Surrogate-model predictions

Crystal & Functional & Remark & Work of separation [J/m²] \\
\hline
Au(001) on ZnGa2O4(001) (spinel structure) & estimated r2SCAN+rVV10 & this method failed a lab check: a work of adhesion's change between two substrates & 1.1 \\
Bi$_2$O$_2$Se(103) (I4/mmm) grown on CuRhO$_2$(01-12) (R-3m) & estimated r2SCAN+rVV10 & - & 1.2 \\
P63/mmc MoTe2(0001) on Pm-3m Na3OCl(110) & estimated r2SCAN+rVV10 & - & 0.3 \\
Au(100) (Fm-3m) grown on LaMg$_3$(110) (Fm-3m) & estimated r2SCAN+rVV10 & - & 3.1 \\
P63/mmc Zr(0001) on R3m GeTe(11-20) & estimated r2SCAN+rVV10 & this method failed a lab check: work of separation & 2.6 \\
Fm-3m HgPo(100) on I-42d CuInTe2(001) & estimated r2SCAN+rVV10 & this method failed a lab check: work of separation & 0.8 \\
CuAl(001) (C2/m) grown on RuAl(100) (Pm-3m) & estimated r2SCAN+rVV10 & - & 5.1 \\
PrMg(100) (Pm-3m) grown on LuIr$_2$(100) (Fd-3m) & estimated r2SCAN+rVV10 & - & 3.6 \\
P6/mmm ThIr5(0001) on P63/mmc WB2(0001) & estimated r2SCAN+rVV10 & - & 6.8 \\
Dy(10-11) (P6$_3$/mmc) grown on Ta$_4$N$_5$(001) (I4/m) & estimated r2SCAN+rVV10 & - & 3 \\
P6/mmm LaGa2(10-12) on Im-3m Nb(110) & estimated r2SCAN+rVV10 & - & 2.7 \\
Im-3m Mo(110) on P42/mnm Ti2N(110) & estimated r2SCAN+rVV10 & - & 4 \\